Machine-learning estimates, not calculations

sapphire (alumina), Ti at the Al position complexed with Ni at the Al position (TiAl–NiAl); ML-estimated HSE; binding energy (positive if they attract) (Ni_Al(-1) + Ti_Al(-1) → Ni_Al–Ti_Al(-2)) -0.08 eV
Si (silicon), Mn in an interstitial position complexed with Mn in an interstitial position (Mn(i)–Mn(i)); ML-HSE; binding energy (positive if they attract) (Mn_i(+1) + Mn_i(+1) → Mn_i–Mn_i(+2)) 0.77 eV
MgO (magnesium oxide), Sr at the Mg position complexed with Sb at the Mg position (SrMg–SbMg); ML-HSE (remark: shallow levels aren't counted); transition level above valence band (+1/-1) 5.39 eV
wurtzite AlN [P63mc], Ba on Al's site next to C on Al's site; ML-predicted HSE (remark: shallow levels aren't counted); transition level above valence band (0/-1) 4.45 eV
bixbyite yttrium oxide, S at the O position complexed with F at the O position (SO–FO); ML-predicted HSE; binding energy (positive if they attract) (F_O(+1) + S_O(+2) → F_O–S_O(+3)) -0.29 eV
beta-Ga2O3 [C2/m], Fe on Ga's site next to interstitial Cu; ML-predicted HSE (remark: shallow levels aren't counted); transition level above valence band (+2/+1) 1.94 eV
InP (indium phosphide), Ni in an interstitial position complexed with C at the P position (Ni(i)–C(P)); ML-predicted HSE; binding energy (positive if they attract) (C_P(-1) + Ni_i(+1) → C_P–Ni_i(0)) 0.69 eV
quartz (silica) [No. 154], Cr in an interstitial position complexed with Ge at the Si position (Cr(i)–Ge(Si)); surrogate HSE; binding energy (positive if they attract) (Ge_Si(0) + Cr_i(0) → Ge_Si–Cr_i(0)) 0.92 eV
GaAs (gallium arsenide), Li in an interstitial position complexed with Se at the As position (Li(i)–Se(As)); ML-HSE; binding energy (positive if they attract) (Fermi level at the conduction band's bottom) -0.12 eV
cuprite cuprous oxide [No. 224], interstitial Co (Co(i)) diffusion, neutral charge state; estimated r²SCAN; migration barrier 0.51 eV
ZnTe (zinc telluride), Zr at the Zn position complexed with As at the Te position (ZrZn–AsTe); ML-HSE; binding energy (positive if they attract) (As_Te(-1) + Zr_Zn(0) → As_Te–Zr_Zn(-1)) 0.33 eV
monoclinic HfO2 [P21/c], interstitial Cu next to interstitial Na; ML-predicted HSE (remark: shallow levels aren't counted); transition level below conduction band (+3/+2) 3.57 eV
orthorhombic disilicon dinitride oxide [No. 36], interstitial Al (Al(i)) diffusion, neutral charge state; ML-estimated r²SCAN; migration barrier 0.94 eV
bixbyite indium oxide [No. 206], interstitial Si (Si(i)) diffusion, 2+ charge state; surrogate r²SCAN; migration barrier 1.57 eV
GaN (gallium nitride), diffusion of the Cl(N)-v(N) complex, 3+ charge state; ML-predicted r²SCAN; migration barrier 3.86 eV
Ge (germanium), O in an interstitial position complexed with substitutional Zn (O(i)–Zn(Ge)); ML-predicted HSE; binding energy (positive if they attract) (Zn_Ge(-2) + O_i(0) → Zn_Ge–O_i(-2)) 0.03 eV